Estimated by a model fitted to DFT

We ran estimated r2SCAN+rVV10 on YH2(110)/ZrCoBi(110) (remark: this method failed a lab check: work of separation) and found that its work of separation is 1.74 J/m².